Output of a DFT surrogate for possibly hypothetical materials (not calculations).

| compound | space group | functional | electron effective mass [m_e] |
|---|---|---|---|
| Sc₂Te₂S | R3̄m, rhombohedral | ML-HSE06 with spin–orbit coupling | 0.54 |
| BaNiCr₂O₈ | R3̄, rhombohedral | ML-r2SCAN+U | 7.0 |
| C₁₆H₁₆I₂O₁₄Zn₂ | C2, monoclinic | ML-r2SCAN+rVV10 | 8.2 |
| Cs₂Zn₃GeP₄ | C222, orthorhombic | ML-DFT (r2SCAN) | 0.276 |
| In₄NiS₇ | C2/m, monoclinic | ML-DFT (r2SCAN) | 1.72 |
| K2CaPbCl6 | P21/c | ML-r2SCAN+rVV10 | 1.27 |
| Ca₇BeMo₈O₃₂ | P1, triclinic | ML-DFT (r2SCAN) | 8.0 |
| SbO(AsO₄) | P2₁2₁2₁, orthorhombic | ML-DFT (r2SCAN) | 0.41 |
| SrMn₆CrF₂₄ | I4/mcm, tetragonal | ML-r2SCAN+U | 2.70 |
| ScF₂·2H₂O | C2/m, monoclinic | ML-r2SCAN+U+rVV10 | 3.8 |
| HgBe2O3 | Fdd2 | ML-r2SCAN+rVV10 | 0.36 |
| C₁₆H₁₈NGaS₂ | P1̄, triclinic | ML-r2SCAN+rVV10 | 5.8 |
| LiVH₂Cl₈ | P1̄, triclinic | ML-r2SCAN+rVV10 | 4.6 |
| Mg₂KCl₃ | P3̄m1, trigonal | ML-r2SCAN+rVV10 | 0.50 |
| MgZnPd₃O₈ | P6₃mc, hexagonal | ML-HSE06 with spin-orbit coupling where it matters, over all directions | 1.28 |
| ScHS | P4₂mc, tetragonal | ML-r2SCAN, without spin-orbit coupling, over all directions | 0.53 |
| NaAlS₂ | C2/c, monoclinic | ML-r2SCAN+rVV10 | 0.33 |
| SrHfMoO6 | P42nm | ML-DFT (r2SCAN) | 2.62 |
| Rb₂ReOCl₅ | C2, monoclinic | ML-r2SCAN+rVV10 | 5.3 |
| CaHf₄(NbO₄)₆ | Cmcm, orthorhombic | ML-DFT (r2SCAN) | 1.47 |
| Na₂Lu₂O₇ | C2/c, monoclinic | ML-DFT (r2SCAN) | 1.46 |
| Na₆MgSe₄ | P6₃mc, hexagonal | ML-DFT (r2SCAN) | 0.261 |
| CsCaPO₄ (cesium calcium phosphate) | Cmcm, orthorhombic | ML-DFT (r2SCAN) | 0.48 |
| Be₃AlV₂O₈ | P2₁/m, monoclinic | ML-r2SCAN+U | 7.7 |
| Cs₂PuZr₃NpSe₁₆ | P2/m, monoclinic | ML-r2SCAN+rVV10 | 8.5 |
| TlRb2KSb2O5 | Cm | ML-DFT (r2SCAN) | 0.92 |
| Tl₅Se₂Cl | I4/mcm, tetragonal | ML-r2SCAN+rVV10 | 0.260 |
| NaMgAlF₆ | P3̄1c, trigonal | ML-DFT (r2SCAN) | 0.57 |
| Al2CrF9 | P-3m1 | ML-r2SCAN+U | 6.7 |
| Rb₂Be₂InF₁₀ | P2₁, monoclinic | ML-DFT (r2SCAN) | 18.3 |
| Y₃SbO₆ | Cmc2₁, orthorhombic | ML-DFT (r2SCAN) | 1.52 |
| (NH4)4Rh(NO3)F6 | R32 | ML-r2SCAN+rVV10 | 7.1 |